# Neural-network predictions for known or invented materials

Calculations on Ta$_{2}$Nb$_{3}$VTe$_{4}$Se$_{8}$ (space group C2, no. 5) with ML-r²SCAN+rVV10 yield a free-carrier plasma frequency of 1.20 eV.
With ML-HSE06 + SOC, we obtain for the CdSe/Al$_{0.5625}$Ga$_{0.4375}$Sb interface, (001) orientation, at the in-plane lattice constant of CdTe (remark: this method failed a lab check) a valence band offset (first layer relative to the second layer) of -1.09 eV.